# Output of a DFT surrogate

- amorphous Te–Ti–Ta–Zn–O (10.9 at.% Te, 10.9 at.% Ti, 7.9 at.% Ta, 3.3 at.% Zn and 66.9 at.% O): ML-r2SCAN+rVV10 (remark: a learned potential made the glass) density 5.66 g/cm³
- Ru (10-11)/1L antimonene contact: ML-r2SCAN+rVV10 with HSE06 band edges (remark: this method failed a lab check) electron barrier 0.95 eV
- tetragonal SrBrF [P4/nmm, tetragonal]: ML-r2SCAN and r2SCAN+rVV10 static dielectric constant 7.8
- orthorhombic CsNb3O8 (010) surface [Cmcm, orthorhombic]: ML-r2SCAN+rVV10 surface energy 0.30 J/m²